Estimates, from a fitted model

Columns: ML-estimated Debye characteristic temperature [kelvins]; ML-estimated bulk modulus K [GPa]; ML-estimated thermal conductivity [W/(m K)]
V₀.₁₆Nb₀.₈₄: 274 161 31.2
GaTa₄Eu₈: 160 38.6 1.29
O₀.₃₀₉Ta₀.₇₂₁Se₂: 186 48.2 1.62
Ni₂TaGe: 231 197 9.4
Mn₂.₀₉Al₀.₀₆Ir₅B₂: 297 268 10.7
Fe₀.₈Ni₀.₂S₀.₉₆₃: 350 86 2.50
CaAs₂Ru₂ (I4/mmm): 308 82 21.4
LaFePO₀.₉₈F₀.₀₂ (P4/nmm): 361 97 3.82
Sn₁₃La₃I₄: 172 42.2 7.8
GdIr3: 201 200 11.5
SnTeEuSe: 189 39.5 0.89
Mn₂₀Mo₄Si: 429 147 7.1
Ce₂N₂Pb: 237 80 4.42
Fe₁₁ErGd₆O₂₇: 487 159 3.81
AuCu₄In: 251 131 59
LaOsSn: 227 94 3.11